Values estimated by a neural network for materials that may not exist (not first-principles results).

| crystal | space group | system | method | remark | result |
|---|---|---|---|---|---|
| C$_{18}$H$_{16}$N$_2$O$_2$S$_2$ | P$\bar{1}$, #2 | sulfur-site vacancy | ML-HSE | further charges may be stable | E(+1/0) - E$_{VBM}$ 0.09 eV |
| a-InGeCaO$_x$ (In:Ge:Ca = 87:7:6) | - | - | ML-r²SCAN | a learned potential made the glass | static k value 15.4 |